Surrogate-model predictions

1. orthorhombic Bi2SiO5(110) covered by cubic LuS(100): surrogate r²SCAN+rVV10 (remark: this method failed a lab check: work of separation) interfacial work of separation 1.7 J/m2